ML-r2SCAN gives the (10-12) surface plane of tungsten manganese germanide (W2Mn3Ge) in P6_3/mmc, hexagonal a vacuum work function of 4.17 eV.

ML-PBEsol gives the (11-21) surface of Ta6CN2 in P-31m a vacuum work function of 4.39 eV.

ML-r2SCAN predicts that the (2 0 1) surface plane of Mg-Cu compound MgCu3 in Pmmn, orthorhombic has a vacuum work function of 4.14 eV.

ML-r2SCAN+rVV10 gives the (11-20) surface plane of copper mercury selenide (Cu2HgSe3) in R3m, rhombohedral a vacuum work function of 5.48 eV.